Estimates, from a fitted model

# ML-estimated hardness [gigapascals]; ML-estimated enthalpy of formation ΔH_f [eV/atom]; ML-estimated volume per atom V₀ [Å³]
Ta0.7Ti0.3Zn2 [P6/mmm, no. 191] | 5.7 -0.19 15.16
CuAsS3 | 1.81 -0.18 21.0
NbTiP | 10.3 -1.07 15.15
ordered Zr0.6Hf0.4 | 2.04 -0.06 22.9
GePt2W5 | 10.6 -0.09 15.20
Cs3BiSe3 [P212121] | 0.69 -1.10 41.1
Li5Al3F14 | 2.36 -3.64 10.11
Na6Mn6HRhO11 | 3.52 -1.84 12.08